Estimates, from a fitted model

Columns: ML-estimated energy of formation [eV/atom]; ML-estimated θ_D [K]; ML-estimated linear thermal expansion coefficient [ppm/°C]
Hg$_3$Nd (Pm$\bar{3}$m) | -0.48, 140, 22
GeRhV | -0.50, 400, 10
PPt$_2$ | -0.44, 200, 9
Ga$_6$P | -0.13, 290, 15
Zr5As3 | -1.15, 310, 10
EuPt$_5$ | -0.52, 250, 8
Ni$_4$Re$_3$ | -0.05, 420, 8
LaSi$_{0.5}$Ni$_{4.5}$ | -0.38, 360, 11